A fitted model's guesses for real and hypothetical materials.

We ran ML-DFT-r2SCAN on a Zr3Rh electrode on Al2O3 (remark: a learned potential made the glass) and found that its unrelaxed W_sep is 3.40 J/m2.